Machine-learning estimates, not calculations

crystal; theory; remark; interfacial work of separation [J m-2]
Ti(0001) on top of VC(110); ML-predicted r2SCAN+rVV10; this method has passed no lab check, and failed one on pairs that react; 5.91
Sc4C3(100) on TaON(100); ML-predicted r2SCAN+rVV10; -; 2.47
CoAl(110) on K-ended KMgF3(001) (cubic perovskite structure); ML-predicted r2SCAN+rVV10; this method failed a lab check: a work of adhesion's change between two substrates; 0.3
HoRh(110) on Au(100); ML-predicted r2SCAN+rVV10; -; 2.94